Rough figures, taken from calculations and perturbed at random.

Method: approximate r²SCAN; property: energy of segregation to the interface from within In0.5Al0.5As; structure: P incorporated on the As sublattice at the In0.5Al0.5As-on-In0.5Ga0.5As(001) interface (1.44×10¹⁴/cm²); value: about 0.01 eV.
As for N incorporated on the As sublattice at the In0.5Al0.5As-on-In0.5Ga0.5As(001) interface (1.44×10¹⁴/cm²), the energy of segregation to the interface from within In0.5Ga0.5As with approximate HSE06 comes out at -0.6 eV.
Note that the approximate r²SCAN energy of segregation to the interface from within InP for aluminum substituted for gallium or indium at the interface between In0.5Ga0.5As and the InP(001) substrate (1.43×10¹⁴/cm²) is -0.06 eV.
We consider Se in place of Ge or Si at the interface of Si0.5Ge0.5 on Si(111) (1.95×10¹⁴ per cm²) (remark: the alloy is an ordered stand-in), for which the approximate r²SCAN dopant segregation energy (interface minus Si bulk) is 0.0 eV.
Applied to Be_Ge at the GaAs/Ge(110) heterointerface (1.46×10¹⁴/cm²), approximate r²SCAN gives the dopant segregation energy (interface minus Ge bulk) as -0.1 eV.
As for the chlorine interstitial at the interface between Al0.25Ga0.75N and the GaN(0001) substrate (2.85×10¹⁴/cm²) (remark: a nearly equal site gives another shift), the energy of segregation to the interface from within GaN with approximate r²SCAN comes out at about -0.02 eV.
Approximate r²SCAN puts the energy of segregation to the interface from within GaAs for manganese substituted for aluminum or gallium at the interface between Al0.5Ga0.5As and the GaAs(001) substrate (1.56×10¹⁴/cm²) at about 0.04 eV.
In this work, the dopant segregation energy (interface minus Ge bulk) for the Ge/Si0.25Ge0.75(001) heterojunction with an interfacial Ge or Si atom replaced by Tl (1.59×10¹⁴/cm²) (remark: the alloy is an ordered stand-in) at the approximate r²SCAN level is about 0.04 eV.
